1. trigonal Pb8CdBe3I24 in P-31m, no. 162: ML-r2SCAN+rVV10 (remark: without LO-TO splitting) highest phonon wavenumber at q = 0 (without LO–TO splitting) 446 1/cm